The following values are all machine-learning estimates of the named functional's results, rather than calculations or measurements. Some random noise has been added.

For a single C interstitial at the Si(001) face beneath a layer of Ca5Ge3 (remark: an idealized interface), the interfacial dopant segregation energy expected from surrogate r2SCAN is about -2.62 eV.
For the attachment energy (one extra neutral interstitial joining a neutral cluster, positive if bound) of the Pd_i defect added to a cluster of one Sb substituted next to a vacancy in Ge (Fd-3m), surrogate HSE06 yields 3.1 eV.
The pair stabilization energy (energy saved by combining two neutral defects into a neutral complex) for one Li atom in an interstitial position and an interstitial Pd atom side by side in wurtzite AlN, according to surrogate HSE06, is 2.0 eV.
Density functional theory with surrogate r2SCAN puts the segregation energy per dopant atom for Sn at a site normally held by Si at the plane of contact between YH2 and Si(001) (remark: an idealized interface) at -0.14 eV.
Here the neutral-pair binding energy for the first-neighbour pair formed by O on the Ge sublattice and S at an interstitial site in germanium is given by surrogate HSE06 as about 2.45 eV.
With exchange and correlation described by surrogate r2SCAN, the work of separation for Cu(111) bonded to Co2Si-type Ni2Si(210) with H impurities at 3.2e14 cm⁻² in between (remark: not checked against measurements) is 2.5 J/m2.
As for one Mo atom in place of a host Sn atom paired with one F atom in an interstitial position at nearest-neighbour distance in SnO2 (P42/mnm), the binding energy (energy released when two neutral defects form a neutral pair) with surrogate HSE06 comes out at 2.3 eV.
For a system consisting of substitutional Na on the Ge site as a nearest neighbour of a single Sn atom replacing Ge in SiGe, ordered as zinc blende (the real alloy is random) (remark: all defects neutral), the surrogate HSE06 pair binding energy is 0.36 eV.
If you need the film-substrate work of separation (including relaxation, with the impurity remaining on the surface where it is more stable) for a layer of Pt(001) on a substrate of PtCoO2(11-20) (delafossite structure) with 5.8 atoms of C per square nanometre sandwiched between them (remark: this method has passed no lab check, and failed one on pairs that react), surrogate r2SCAN+rVV10 gives about 2.3 J/m2.
Surrogate HSE06 neutral complex binding energy for substitutional Ba on the Ge site next to one Li atom in place of a host Ge atom in SiGe, ordered as zinc blende (the real alloy is random): 1.5 eV.
